Estimates, from a fitted model

# ML-estimated Debye temperature [K]; ML-estimated formation enthalpy [eV/atom]; ML-estimated indentation hardness [GPa]
NaRbTe3Zr: 147, -1.15, 1.2
Nb7Ni6 (#166): 385, -0.23, 10
Hf2Co: 210, -0.35, 6.5
Ir2Rh15Se15 (#221): 271, -0.36, 4.8
Ba0.4Sr0.6Pb3: 130, -0.44, 0.9
CuLaO4Sr: 423, -2.56, 6.5
DyNiTl: 215, -0.45, 3.3
YAlIr: 259, -0.90, 7.7